Rough figures, taken from calculations and perturbed at random.

At the approximate r²SCAN level, the dopant segregation energy (interface minus Si bulk) for P_Ge or P_Si at the Si0.5Ge0.5/Si(001) interface (1.69×10¹⁴ per cm²) (remark: the alloy is an ordered stand-in) is -0.04 eV.
Approximate HSE06 pairing energy (positive means attraction) for neutral pair from neutral constituents for the cadmium–hydrogen complex (Cd_In–H_i) in cubic indium phosphide (F-43m): about 2.4 eV.
Method: approximate r²SCAN (Ansatz, on VASP's structure); property: segregation energy E_seg from the bulk; structure: As for Si in plane 3 (site 4, with 4 Si as neighbours) at a contact of amorphous Ti0.50Si0.50 on Si, sample 15; value: about -0.4 eV.
For a zinc vacancy in zincblende zinc selenide (F-43m), approximate HSE06 gives the (-1/-2) level's depth below the conduction band minimum as about 1.39 eV.
What does approximate HSE06 give for the (+2/0) level relative to the valence band maximum of the carbon–vacancy complex (C_O–V_O) in HZO (HfZrO4) (Pc, an ordered alloy)? about 3.1 eV.
The short answer is that the approximate r²SCAN (VASP, relaxed) segregation energy E_seg from the bulk for the Ga dopant occupying Si site 1 in layer 4 of an amorphous Ti0.50(Si,Ge)0.50 contact to Si0.5Ge0.5 (2 Ge and 2 Si nearest neighbors, sample 1) is -0.08 eV.
The approximate r²SCAN number for the migration barrier for 3D diffusion of Si migration by the vacancy mechanism in Ge (Fd-3m, diamond-cubic, on Ge's site, paired with a vacancy of Ge, charge -2, unpaired electrons: 2) (remark: The lowest form has the vacancy as far from the guest as the definition allows, so they may repel, and be kept together only by the definition; At the lowest form or the saddle a carrier is only weakly bound, and spreads over much of the supercell; If the spin changes on the way, to 0 unpaired electrons, the barrier in r2SCAN could be as low as 0.39 eV; If the spin changes on the way, to 0 unpaired electrons, the barrier in HSE06 could be as low as 0.41 eV) is 0.33 eV.
Method: approximate r²SCAN; property: change in the band discontinuities ΔEv and ΔEc (In0.5Al0.5As minus In0.5Ga0.5As); structure: B substituting for Al, Ga or In at the In0.5Al0.5As/In0.5Ga0.5As(001) interface (0.72×10¹⁴ per cm²); value: -0.03 eV.
Method: approximate r²SCAN+rVV10 with HSE06 band edges; property: electron barrier from ZrSe3 into GeS; structure: monolayer GeS stacked on monolayer ZrSe3; value: about 1.10 eV.
